{"formula": "BaSc2Hg3Os2S8O4", "sg": "Pn-3", "case": "neutral O vacancy, O-rich", "xc": "ML-r2SCAN+rVV10", "formation enthalpy [eV]": 4.47}
{"formula": "AlGaZn₃Se₆", "sg": "R3, No. 146", "case": "neutral Se monovacancy, μ_Se at the Se-rich limit", "xc": "ML-r²SCAN", "formation enthalpy [eV]": 2.94}
{"formula": "Eu3Ir2O9", "sg": "R-3c", "case": "neutral O vacancy, O-rich", "xc": "ML-r²SCAN", "formation enthalpy [eV]": 2.56}
{"formula": "PdHgP₂O₇", "sg": "C2/c, No. 15", "case": "neutral O monovacancy, μ_O at the O-rich limit", "xc": "ML-r²SCAN", "formation enthalpy [eV]": 3.02}
{"formula": "C16H14ClNO3S", "sg": "P1", "case": "neutral O vacancy, O-rich", "xc": "ML-r²SCAN", "formation enthalpy [eV]": 1.85}
{"formula": "K2ZnZrSeS3", "sg": "P1", "case": "neutral Zr vacancy, Zr-rich", "xc": "ML-r²SCAN", "formation enthalpy [eV]": 7.19}
{"formula": "W3Sb2", "sg": "R-3m", "case": "neutral Sb vacancy, Sb-rich", "xc": "ML-r²SCAN", "formation enthalpy [eV]": 1.88}
{"formula": "MnSc2HfS6", "sg": "R3", "case": "neutral S vacancy, S-rich", "xc": "ML-r2SCAN+rVV10", "formation enthalpy [eV]": 4.36}
{"formula": "MgHf₃C₄", "sg": "Pm-3m, No. 221", "case": "neutral Hf monovacancy, μ_Hf at the Hf-rich limit", "xc": "ML-r²SCAN", "formation enthalpy [eV]": 7.97}
{"formula": "C4H9FeN2O2S", "sg": "C2/m", "case": "neutral O vacancy, O-rich", "xc": "ML-r²SCAN", "formation enthalpy [eV]": 3.45}
{"formula": "Fe₄La₂Ba₃O₁₃", "sg": "P4/mmm, No. 123", "case": "neutral O monovacancy, μ_O at the O-rich limit", "xc": "ML-r²SCAN", "formation enthalpy [eV]": 1.32}
{"formula": "Sn₂Ga₃PtZn₃", "sg": "I4cm, No. 108", "case": "neutral Ga monovacancy, μ_Ga at the Ga-rich limit", "xc": "ML-r²SCAN", "formation enthalpy [eV]": 0.55}
{"formula": "Sc4Pr2O9", "sg": "P-3c1", "case": "neutral O vacancy, O-rich", "xc": "ML-r²SCAN", "formation enthalpy [eV]": 6.73}
{"formula": "C₂₂H₁₀N₈PtS₈", "sg": "P1, No. 1", "case": "neutral N monovacancy, μ_N at the N-rich limit", "xc": "ML-r²SCAN", "formation enthalpy [eV]": 1.03}
{"formula": "Pb₃Co₂La₂CaO₁₂", "sg": "I4₁/acd, No. 142", "case": "neutral O monovacancy, μ_O at the O-rich limit", "xc": "ML-r2SCAN+U", "formation enthalpy [eV]": 1.56}
{"formula": "Ir₃RhCe₂", "sg": "R-3m, No. 166", "case": "neutral Rh monovacancy, μ_Rh at the Rh-rich limit", "xc": "ML-r²SCAN", "formation enthalpy [eV]": 2.28}
{"formula": "AlCa₃₀CuO₃₂", "sg": "P4/mmm, No. 123", "case": "neutral O monovacancy, μ_O at the O-rich limit", "xc": "ML-r²SCAN", "formation enthalpy [eV]": 6.03}
{"formula": "zirconium(IV) nitride (Zr₃N₄)", "sg": "P-31c, No. 163", "case": "neutral Zr monovacancy, μ_Zr at the Zr-rich limit", "xc": "ML-r²SCAN", "formation enthalpy [eV]": 8.98}
{"formula": "Co8RuK8", "sg": "Fm-3m", "case": "neutral Ru vacancy, Ru-rich", "xc": "ML-r²SCAN", "formation enthalpy [eV]": 0.75}
{"formula": "AgBe2AlTe4", "sg": "I-42m", "case": "neutral Al vacancy, Al-rich", "xc": "ML-r²SCAN", "formation enthalpy [eV]": 3.06}
{"formula": "AuSrO", "sg": "Pnma, No. 62", "case": "neutral O monovacancy, μ_O at the O-rich limit", "xc": "ML-r²SCAN", "formation enthalpy [eV]": 3.09}
{"formula": "Ta₂PdLa", "sg": "Cmcm, No. 63", "case": "neutral Pd monovacancy, μ_Pd at the Pd-rich limit", "xc": "ML-r²SCAN", "formation enthalpy [eV]": 2.69}
{"formula": "Zr₇Li₈N₁₂", "sg": "C2/m, No. 12", "case": "neutral N monovacancy, μ_N at the N-rich limit", "xc": "ML-DFT-LDA", "formation enthalpy [eV]": 3.56}
{"formula": "Ba4Nb3O10", "sg": "I4/mmm", "case": "neutral O vacancy, O-rich", "xc": "ML-r²SCAN", "formation enthalpy [eV]": 6.53}